# Surrogate-model predictions for real and hypothetical materials (not simulated directly)

Within ML-DFT (r2SCAN), a film of crystalline NbAlC<sub>2</sub> on a-HfO<sub>2</sub> (remark: a learned potential made the glass) is found to have a unrelaxed work of separation of 2.7 J/m².
Within ML-DFT (r2SCAN), a film of crystalline Ta<sub>3</sub>Nb on a-Al<sub>2</sub>O<sub>3</sub>, interfacial oxygen 4.5 nm⁻² (remark: a learned potential made the glass) is found to have a unrelaxed work of separation of 2.2 J/m².
a film of CoTi on a-SiO<sub>2</sub> was studied in ML-DFT (r2SCAN) (remark: a learned potential made the glass), where its unrelaxed work of separation equals 2.3 J/m².
Within ML-DFT (r2SCAN), a film of largely disordered CdZr on a-HfO<sub>2</sub>, interfacial oxygen 7 nm⁻² (remark: a learned potential made the glass) is found to have a unrelaxed work of separation of 3.7 J/m².